Neither calculated nor measured, every value below is a machine-learned model's estimate of what the named method would find. Some random noise has been added.

For Sc2O3(110) coated with Mo(110), with a sheet density of 1.2e15 oxygen atoms per cm² at the boundary (remark: this method failed a lab check: a work of adhesion's change between two substrates), the interfacial work of separation (both surfaces relaxed, impurity retained by the one that binds it more strongly) at the ML-r²SCAN+rVV10 level of theory is 1.12 J m-2.
The ML-r²SCAN+rVV10 relaxed film-substrate work of separation for baddeleyite-structured HfO2(001) covered first with 7.6e14 atoms/cm² of sulfur and then with Pt(111) (remark: this method failed a lab check: a work of adhesion's change between two substrates) is 0.59 J m-2.
The ML-r²SCAN+rVV10 number for the relaxed work of separation (cost per unit area of detaching the film, with the impurity on the more favourable face) of an overlayer of Sr(111) on Al-terminated Ti2AlC(0001) with hydrogen at an areal density of 6.7 nm^-2 at the buried interface (remark: this method has passed no lab check, and failed one on pairs that react) is about 1.4 J m-2.
Turning to Ru(0001) on YF3(001) with silicon at 1/4 monolayer coverage between them (remark: not checked against measurements), the ML-r²SCAN relaxed work of separation (cost per unit area of detaching the film, with the impurity on the more favourable face) amounts to about 0.4 J m-2.
